Surrogate-model predictions

formula & space group & case & method & result \\
\hline
wurtzite ZnO & P63mc & vacancy of Zn next to interstitial Be & surrogate HSE & association energy for neutral pair from neutral constituents (energy cost of separating the pair) 7.38 eV \\
2H-WSe2 & P63/mmc & Al on W's site next to interstitial Cu & ML-estimated HSE & association energy for Fermi level in the middle of the gap (energy cost of separating the pair) 1.17 eV \\